# Surrogate-model predictions (not calculations)

We ran ML-r²SCAN with HSE06 band edges on interstitial Nb in Bi3NbO7 [C2221] (remark: further charges may be stable) and found that its acceptor ionization energy (0/−) is 2.66 eV.
We ran ML-r²SCAN+rVV10 on BaSrZnP2 (barium strontium zinc phosphide) [#36] (remark: without LO-TO splitting) and found that its top zone-centre optical mode is 280 cm^-1.
We ran ML-HSE06 + SOC on the GaAs1−xSbx (x = 0.3125)–InP heterointerface (substrate: AlAs0.875Sb0.125(001)) (remark: this method failed a lab check) and found that its VBO (GaAs0.6875Sb0.3125 relative to InP) is 0.72 eV.
When Y6ReAg5OsRu2 [#47] is calculated with ML-DFT-r2SCAN, the K0 is 100 GPa.